Estimates, from a fitted model

# ML-estimated band gap [eV]; ML-estimated bulk modulus B [gigapascals]; ML-estimated formation energy [eV per atom]
rubidium tin bismuth oxide RbSn2BiO6: 3.0 139 -1.79
zinc manganese telluride Zn0.9Mn0.1Te: 2.3 47.9 -0.57
indium gallium phosphide In0.25Ga0.75P: 2.2 82 -0.48
monoclinic titanium silver selenide TiAg2Se3 (C2/m): 0.64 51 -0.64
rubidium indium telluride RbInTe2: 1.9 17.4 -0.81
ClH4O4V: 3.0 22.4 -1.36
europium lead selenide Eu0.08Pb0.92Se: 0.39 51 -0.62
Ag0.02Na0.98Cl: 7.5 25.0 -2.09